Predictions of a model fitted to DFT for known or invented materials (not simulated directly).

ML-r2SCAN run on TcMn gate on ZrO2 (remark: a learned potential made the glass) finished: work of separation with slabs frozen at the interface geometry = 2.80 J/m²
ML-r2SCAN run on Lu on amorphous HfSiO4 with 7 O/nm² between them (remark: a learned potential made the glass) finished: work of separation with slabs frozen at the interface geometry = 3.22 J/m²
ML-r2SCAN run on crystalline HfC gate on HfO2 (remark: a learned potential made the glass) finished: work of separation with slabs frozen at the interface geometry = 1.88 J/m²
ML-r2SCAN run on largely disordered Pt3Sc gate on ZrO2, interfacial oxygen 4.5 nm⁻² (remark: a learned potential made the glass) finished: work of separation with slabs frozen at the interface geometry = 4.01 J/m²
ML-r2SCAN run on Ir3Ni gate on Al2O3 (remark: a learned potential made the glass) finished: work of separation with slabs frozen at the interface geometry = 1.50 J/m²
ML-r2SCAN run on Os gate on ZrO2 (remark: a learned potential made the glass) finished: work of separation with slabs frozen at the interface geometry = 2.27 J/m²
ML-r2SCAN run on Hf3Ir gate on SiO2 (remark: a learned potential made the glass) finished: work of separation with slabs frozen at the interface geometry = 2.99 J/m²
ML-r2SCAN run on largely disordered IrMn gate on HfO2 (remark: a learned potential made the glass) finished: work of separation with slabs frozen at the interface geometry = 2.53 J/m²